the gallium titanium nitride GaTi₃N₂ (#194) was studied in ML-r2SCAN, where its plasma energy in r2SCAN equals 2.85 eV.

Re₃Pa₃SiGe (#1) was studied in ML-r2SCAN, where its shear modulus equals 57 GPa.

BaCa₃Cd₈Pt₄ intermetallic (#63) was studied in ML-r2SCAN, where its shear modulus equals 23.0 GPa.

Within ML-HSE06, NiZnGeO₄ (#74) is found to have a formation energy of -1.64 eV/atom.